| Crystal | Symmetry | Case | Theory | Remark | Result |
|---|---|---|---|---|---|
| hexagonal CsNdS$_2$ (cesium neodymium sulfide) | P6$_3$/mmc | - | ML-HSE06 | 4f levels left out | estimated bandgap energy 3.1 eV |
| β-Al$_{0.5}$Ga$_{1.5}$O$_3$/β-Al$_{1.25}$Ga$_{0.75}$O$_3$ heterojunction, coherently strained to ($\bar{2}$01)-oriented β-Ga$_2$O$_3$ | - | - | an ML model of a dielectric-dependent hybrid with spin–orbit coupling | this method failed a lab check | conduction band offset (β-Al$_{1.25}$Ga$_{0.75}$O$_3$ relative to β-Al$_{0.5}$Ga$_{1.5}$O$_3$) 0.7 eV |
| Pt2YSn4 | R-3m | (10-11) surface | ML-r²SCAN | - | work function Φ 4.1 eV |
| c-BN (001) with a Nb overlayer | - | - | ML-r2SCAN with HSE06 band edges | this method failed a lab check | n-type SBH 3.2 eV |
| FeCo4Ga | P3m1 | Fe and Co on each other's sites, charge: 0 | ML-r²SCAN | - | antisite pair formation energy (nearby sites) -0.1 eV |
| Ca2MnTeO6 | P21/c | (001) surface | an ML model of the study of adsorption in HSE06 (starting from r2SCAN's structures) | - | E$_{ads}$ of OH (HSE06) -0.1 eV |
| Mg11KSe4S8 | P1 | - | ML-r²SCAN | - | electronic part of the relative permittivity at the r²SCAN level 3.9 |
| orthorhombic intermetallic WRu$_2$Ir | Ama2 | - | ML-r²SCAN | - | ρ(300 K) 21 μΩ cm |
| CuAl$_2$ (101) [I4/mcm]/CuBSe$_2$ (101) [I$\bar{4}$2d] interface | - | - | ML-r2SCAN+rVV10 with HSE06 band edges | this method failed a lab check | n-type SBH 1.6 eV |
| GaAs$_{0.625}$P$_{0.375}$/GaAs$_{0.4375}$P$_{0.4375}$Sb$_{0.125}$ heterojunction, coherently strained to (001)-oriented GaAs | - | - | ML-HSE06 with spin–orbit coupling | this method failed a lab check | conduction band offset (GaAs$_{0.4375}$P$_{0.4375}$Sb$_{0.125}$ relative to GaAs$_{0.625}$P$_{0.375}$) 0.0 eV |
| orthorhombic CsLaCdTe$_3$ (cesium lanthanum cadmium telluride) | Cmcm | antisite Cs on the La sublattice | ML-r2SCAN+rVV10 with HSE06 band edges | further charges may be stable | trap level E$_t$ − E$_v$ (0/+) 0.3 eV |
| Sc3TcO6 | Pna21 | (210) surface | ML-r2SCAN+U | - | ionization potential 4.4 eV |
| Na3Ni2O5 | R-3m | - | ML-r2SCAN+U | - | estimated bandgap energy 0.5 eV |
| Cs3Sc3NpSe8 | R-3m | (10-14) surface | ML-r2SCAN+rVV10 | - | surface energy σ 0.4 J m-2 |
| Ni$_3$Sc deposited on a-HfO$_2$ | - | - | ML-r²SCAN | a learned potential made the glass; this method failed a lab check | eWF 3.9 eV |
| Y2GaTi | P21/m | - | ML-r2SCAN+rVV10 | - | K$_0$ 65 GPa |
| triclinic Rb$_2$Ag$_2$PuTe$_4$ (rubidium silver plutonium telluride) | P1 | - | ML-r2SCAN+rVV10 | - | hole effective mass 1.2 mₑ |
| CdS$_{0.375}$Se$_{0.5625}$Te$_{0.0625}$/Hg$_{0.125}$Mg$_{0.875}$S$_{0.375}$Se$_{0.625}$ heterojunction, coherently strained to (001)-oriented InP | - | - | ML-HSE06 with spin–orbit coupling | this method failed a lab check | valence band offset (CdS$_{0.375}$Se$_{0.5625}$Te$_{0.0625}$ relative to Hg$_{0.125}$Mg$_{0.875}$S$_{0.375}$Se$_{0.625}$) 0.7 eV |
| amorphous Ge61Ti20La12Zr7 oxide | - | - | ML-r2SCAN+rVV10 | a learned potential made the glass | Young's modulus E 72 GPa |
| Ta$_2$O$_5$ (111) with an Al$_3$Sc (111) overlayer | - | - | ML-r2SCAN+rVV10 with HSE06 band edges | - | n-type SBH 0.6 eV |
| orthorhombic trilithium hexafluorogallate | Pna2$_1$ | - | ML-r2SCAN+U and HSE06 | - | static relative permittivity 8 |
| orthorhombic potassium copper phosphate | Imma | (110) face | ML-r²SCAN | - | ionization potential 5.1 eV |
| glassy Ge$_{0.35}$Sb$_{0.29}$Te$_{0.36}$ | - | - | ML-r2SCAN with HSE06's shift | a learned potential made the glass; this method failed a lab check | estimated Tauc bandgap E$_g$ 0.3 eV |
| orthorhombic intermetallic HfZr$_8$ZnGa$_4$ | Pmmn | - | ML-r²SCAN | - | Drude plasma energy ħΩ_p 2.6 eV |
| CdIn4PoAs4Se4 | I-42d | - | ML-r²SCAN | - | electronic part of the relative permittivity at the r²SCAN level 11 |
| triclinic AgAsS$_2$ | P$\bar{1}$ | at 300 K | ML-r2SCAN+rVV10 | - | κ$_L$ (isotopically pure) 0.8 W/m·K |
| Pm-3m SrHg(110) on C2/m Ca3V2O8(100) | - | - | ML-r2SCAN+rVV10 with HSE06 band edges | this method failed a lab check | n-type SBH 0.5 eV |
| tetragonal zirconia-structured ZrO$_2$ (001) with a Mo (110) overlayer | - | - | ML-r2SCAN+rVV10 with HSE06 band edges | - | n-type SBH 1.3 eV |
| La0.5Y0.5AlO3/BaTiO3 on GdScO3(001) | - | - | an ML model of a dielectric-dependent hybrid with spin–orbit coupling | this method failed a lab check | valence band offset (La$_{0.5}$Y$_{0.5}$AlO$_3$ relative to BaTiO$_3$) -0.3 eV |
| ThGe (100) [Fm$\bar{3}$m]/AlInAs$_2$ (001) [P$\bar{4}$m2] [zincblende (100)] interface | - | - | ML-r2SCAN+rVV10 | this method failed a lab check | ideal work of separation 1.3 J m-2 |
| P42/ncm AuBr(001) on Pnma MgB4(101) | - | - | ML-r2SCAN+rVV10 | this method failed a lab check | ideal work of separation 1.0 J m-2 |
| solid solution of barium in ruthenium at a temperature of 750 K | - | - | ML-r²SCAN | - | free energy of grain boundary segregation -1.9 eV |